A machine-learned model estimated all of the following values to approximate the stated functional; they are not calculations or measurements. Some random noise has been added.

Based on ML-estimated HSE06, the pair binding energy for neutral pair from neutral constituents (energy released on pairing) for Cd on Si's site next to interstitial Cl in diamond cubic Si (Fd-3m) is estimated at 1.12 eV.
Evaluating the binding energy (positive if they attract) (between neutral defects) for an arsenic–sodium defect pair (AsGe–NaGe) in rutile germanium dioxide with ML-estimated HSE06 gives about 4.07 eV.
The table lists the ML-estimated HSE06 neutral-interstitial binding energy for the ruthenium interstitial added to a vacancy with four C on neighbouring lattice sites in diamond-cubic Ge (Fd-3m, no. 227) as 2.4 eV.
When a substitutional aluminum atom at the interface that SiGe(110) forms with V3Si (remark: an idealized interface) is treated with ML-estimated r²SCAN, the segregation energy per atom (most stable interface position minus a position inside the semiconductor) is -0.5 eV.
For a system consisting of an extra sulfur atom between lattice sites at the SiGe(100) face beneath a layer of Dy0.9Si0.1O1.55 (remark: an idealized interface; a learned potential made the glass), the ML-estimated r²SCAN dopant segregation energy (positive if the dopant prefers the semiconductor interior to every interface site) is -1.9 eV.
For the (Y$_{Hf}$–Au$_{i}$) defect complex in ordered Hf$_{0.5}$Zr$_{0.5}$O$_{2}$ (Pc, monoclinic, ordered alloy), the association energy for neutral pair from neutral constituents (positive if bound) at the ML-estimated HSE06 level of theory is 1.1 eV.
The ML-estimated HSE06 result for the binding energy (positive if they attract) (between neutral defects) of Zr_i–Fe_i in h-BN is about 2.3 eV.
As for the Cu(111)/N-terminated tungsten carbide-type TaN(10-12) interface after the addition of 7.8e14 atoms/cm² of nitrogen (remark: not checked against measurements), the work of separation (relaxed separated slabs minus the joined interface, per unit area, with the impurity on its preferred side) with ML-estimated r²SCAN comes out at 0.6 J/m².
For a pair made of a La dopant on a Zr site and a Mg dopant on a Zr site in zircon-type ZrSiO4, we find the ML-estimated HSE06 pairing energy for neutral defects (energy cost of separating the pair) to be 0.0 eV.
For the carbon interstitial added to a monovacancy with one Mg substituted in its first shell in Ge (remark: all defects neutral), the interstitial trapping energy expected from ML-estimated HSE06 is 3.98 eV.
For V_S–C_i in 2H-molybdenum disulfide, the association energy (energy cost of separating the pair) for neutral defects at the ML-estimated HSE06 level of theory is about 2.9 eV.
Note that the ML-estimated HSE06 complex binding energy (neutral defects, energy released on pairing) for a nickel interstitial neighboring a lithium interstitial in diamond-cubic Ge is 1.0 eV.
Within ML-estimated r²SCAN, the relaxed adhesion energy (work per area to split the interface, minimized over which surface keeps the impurity) for an interface holding 4.9e14 atoms/cm² of phosphorus between Rh(111) and MgF2(101) (remark: not checked against measurements) comes to about 0.0 J/m².
Based on ML-estimated HSE06, the association energy for neutral pair from neutral constituents (positive = bound) for C_O–F_i in rutile GeO2 is estimated at 3.6 eV.
